Machine-learning estimates, not calculations

Within ML-estimated r2SCAN+rVV10, a film of nickel(001) on cadmium fluoride (111) (fluorite type) (remark: this method failed a lab check: a work of adhesion's change between two substrates) is found to have an interfacial work of separation of 1.05 J/m^2. Within ML-estimated r2SCAN+rVV10, Pm-3m LaPb3(110) on top of Pnma diniobium carbide (100) is found to have an interfacial work of separation of 2.77 J/m^2. P63mc indium nitride (0001)A on top of R-3m KYS2(0001) was studied in ML-estimated r2SCAN+rVV10, where its interfacial work of separation equals 0.35 J/m^2. Within ML-estimated r2SCAN+rVV10, Fm-3m Pt(111) on R-3m BaGeF6(11-20) (remark: this method failed a lab check: work of separation) is found to have an interfacial work of separation of 0.41 J/m^2. R-3 Pd20Te7(01-12) on top of Pmn21 Cu2CdSiS4(010) was studied in ML-estimated r2SCAN+rVV10 (remark: this method failed a lab check: work of separation), where its interfacial work of separation equals 0.86 J/m^2. Within ML-estimated r2SCAN+rVV10, Fm-3m diiridium phosphide (100) on top of I-42m copper zinc germanium selenide (001) (remark: this method failed a lab check: work of separation) is found to have an interfacial work of separation of 1.95 J/m^2. Within ML-estimated r2SCAN+rVV10, Fm-3m potassium chloride (100) on top of F-43m cadmium telluride (110) is found to have an interfacial work of separation of 0.23 J/m^2. Pm-3n Nb3Pt(111) on top of P-3m1 magnesium iodide (0001) was studied in ML-estimated r2SCAN+rVV10 (remark: this method failed a lab check: work of separation), where its interfacial work of separation equals 0.66 J/m^2.